Machine-learning estimates for materials that may not exist (not simulated directly).

[ML-DFT-r2SCAN] U4GaC2 (Cmcm), (130) surface: surface energy = 1.39 J/m²